Surrogate-model predictions for known or invented materials (not calculations).

C12H15Br2MgN4O [P-1] was studied in ML-r2SCAN+rVV10 shifted to the HSE06 gap, where its efficiency of an ideal solar cell 0.5 μm thick by direct absorption equals 2.7 %.
Within ML-r2SCAN shifted to the HSE06 gap, Al2MgSr6Si3O16 [P4bm] is found to have an efficiency of an ideal solar cell 0.5 μm thick by direct absorption of 0.0 %.
Re2NiO8 [C2/m] was studied in ML-r2SCAN+U shifted to the HSE06 gap, where its efficiency of an ideal solar cell 0.5 μm thick by direct absorption equals 0.0 %.
Ga4Si3C4SeN4 [P-1] was studied in ML-r2SCAN shifted to the HSE06 gap, where its efficiency of an ideal solar cell 0.5 μm thick by direct absorption equals 4.9 %.
BaB2H8 [P42/m] was studied in ML-r2SCAN shifted to the HSE06 gap, where its efficiency of an ideal solar cell 0.5 μm thick by direct absorption equals 0.0 %.
MoNbScO7 [Cm] was studied in ML-r2SCAN shifted to the HSE06 gap, where its efficiency of an ideal solar cell 0.5 μm thick by direct absorption equals 0.2 %.
MnPb2SrCl8 [P2/m] was studied in ML-r2SCAN+U+rVV10 shifted to the HSE06 gap, where its efficiency of an ideal solar cell 0.5 μm thick by direct absorption equals 0.0 %.
Within ML-r2SCAN+rVV10 shifted to the HSE06 gap, Cd3Y7AsCl24 [R32] is found to have an efficiency of an ideal solar cell 0.5 μm thick by direct absorption of 0.0 %.
La5Fe3O12 [F-43c] was studied in ML-r2SCAN shifted to the HSE06 gap, where its efficiency of an ideal solar cell 0.5 μm thick by direct absorption equals 0.4 %.
Sr7BaH8S8 [Pbca] was studied in ML-r2SCAN shifted to the HSE06 gap, where its efficiency of an ideal solar cell 0.5 μm thick by direct absorption equals 0.0 %.
Zr22Cl30CuN4O14S2 [P-1] was studied in ML-r2SCAN+rVV10 shifted to the HSE06 gap, where its efficiency of an ideal solar cell 0.5 μm thick by direct absorption equals 19.4 %.
Mn3Co2O9 [P-1] was studied in ML-r2SCAN+U shifted to the HSE06 gap, where its efficiency of an ideal solar cell 0.5 μm thick by direct absorption equals 11.3 %.